Predictions of a model fitted to DFT for known or invented materials (not calculations)

amorphous silicon aluminum oxynitride (Si₀.₇₅Al₀.₂₅O₁.₅₃₂N₀.₂₂₉) by an ML model of a learned potential → mass per unit volume 2.45 g/cm^3
Si0.58Al0.26Ta0.16O1.75N0.13 glass by an ML model of a learned potential → mass per unit volume 3.24 g/cm^3
amorphous Sc53Ta30Si17 oxide by an ML model of a learned potential → mass per unit volume 4.95 g/cm^3
amorphous Ge–As–Te–Se (18 at.% Ge, 40 at.% As, 36 at.% Te and 6 at.% Se) by an ML model of a learned potential → mass per unit volume 4.98 g/cm^3
amorphous Sb70Ta17Ti13 oxynitride with 39% N by an ML model of a learned potential → mass per unit volume 5.63 g/cm^3
amorphous Si₀.₆₇Al₀.₂₉La₀.₀₄Ox by an ML model of a learned potential → mass per unit volume 2.49 g/cm^3
amorphous Sb77Mg23 oxynitride with 10% N by an ML model of a learned potential → mass per unit volume 4.73 g/cm^3
amorphous Si–Sb–Se–S (3 at.% Si, 14 at.% Sb, 43 at.% Se and 40 at.% S) by an ML model of a learned potential → mass per unit volume 3.65 g/cm^3
amorphous Si50Ta23Al18Y9 oxide by an ML model of a learned potential → mass per unit volume 3.75 g/cm^3
amorphous Si₀.₄₁Al₀.₃₇La₀.₂₂Ox by an ML model of a learned potential → mass per unit volume 3.48 g/cm^3
amorphous Si–Te–Se (13 at.% Si, 39 at.% Te and 48 at.% Se) by an ML model of a learned potential → mass per unit volume 4.43 g/cm^3
amorphous Ga–Ge–Se–S (6 at.% Ga, 36 at.% Ge, 22 at.% Se and 36 at.% S) by an ML model of a learned potential → mass per unit volume 3.79 g/cm^3
amorphous Si₀.₅₂Ta₀.₄₈Ox by an ML model of a learned potential → mass per unit volume 4.42 g/cm^3
amorphous Sb15Si5Se80 by an ML model of a learned potential → mass per unit volume 4.45 g/cm^3
amorphous silicon strontium oxynitride (Si₀.₉₄Sr₀.₀₆O₁.₅₈₅N₀.₂₃₇) by an ML model of a learned potential → mass per unit volume 2.48 g/cm^3
amorphous silicon tantalum yttrium oxynitride (Si₀.₈₅Ta₀.₁₁Y₀.₀₄O₁.₁₄₈N₀.₅₉₁) by an ML model of a learned potential → mass per unit volume 3.36 g/cm^3
amorphous Si18Ge15S67 by an ML model of a learned potential → mass per unit volume 1.89 g/cm^3
amorphous silicon lanthanum oxynitride (Si₀.₆₄La₀.₃₆O₁.₁₉₂N₀.₄₁₉) by an ML model of a learned potential → mass per unit volume 4.21 g/cm^3
amorphous Al45As33Ti22 oxynitride with 37% N by an ML model of a learned potential → mass per unit volume 3.78 g/cm^3
amorphous silicon strontium tantalum oxynitride (Si₀.₆₄Sr₀.₁₉Ta₀.₁₇O₁.₀₄₈N₀.₅₆₄) by an ML model of a learned potential → mass per unit volume 4.06 g/cm^3
amorphous As–S (18 at.% As and 82 at.% S) by an ML model of a learned potential → mass per unit volume 2.40 g/cm^3
Si0.94Mg0.06O1.48N0.3 glass by an ML model of a learned potential → mass per unit volume 2.41 g/cm^3
amorphous Mg66Se34 oxynitride with 21% N by an ML model of a learned potential → mass per unit volume 3.52 g/cm^3
amorphous Ga–Si–Te–Se (21 at.% Ga, 8 at.% Si, 42 at.% Te and 29 at.% Se) by an ML model of a learned potential → mass per unit volume 4.74 g/cm^3